Estimates for ideal, clean interfaces

At the surrogate r2SCAN+rVV10 level, the Nb5Te4(110)/Cr(110) interface shows a work of separation of 1.92 J/m².
At the surrogate r2SCAN+rVV10 level, the TiSi2(010) [Fddd]/YbPd(111) interface shows a work of separation of 3.14 J/m².
According to surrogate r2SCAN+rVV10, the W2C(010)/LaZn(110) interface has a work of separation of 3.64 J/m².
At the surrogate r2SCAN+rVV10 level, the SrAg5(10-10)/BaZnO2(10-10) interface (remark: this method failed a lab check: work of separation) shows a work of separation of 1.56 J/m².